# Estimates from a network trained on simulations for materials that may not exist

SrPd<sub>2</sub>SiAs [I4mm, #107] was studied in ML-DFT (r2SCAN), where its shear modulus equals 44 GPa.
Within ML-r2SCAN+rVV10 with HSE06 band edges, a film of cubic AlAs(110) on tetragonal Ba<sub>2</sub>SnO<sub>4</sub>(001), coincidence cell 2 is found to have a valence offset (film less substrate) of 1.7 eV.
Within ML-HSE06 + SOC, the Al<sub>0.5</sub>In<sub>0.5</sub>P/GaP<sub>0.5625</sub>As<sub>0.4375</sub> heterojunction, pseudomorphic on In<sub>0.125</sub>Ga<sub>0.875</sub>As(001) (remark: this method failed a lab check) is found to have a hole barrier from the first layer into the second of -0.6 eV.
Within ML-r2SCAN with hybrid band edges, the a-Sn<sub>2</sub>B<sub>2</sub>O<sub>7</sub>/Si heterojunction (remark: a learned potential made the glass; this method failed a lab check) is found to have an electron barrier of -0.2 eV.